Machine-learning estimates, not calculations

Fm-3m SnF3 (100) on a Fm-3m LiH (100) substrate by surrogate r2SCAN+rVV10 → separation work 0.45 J/m^2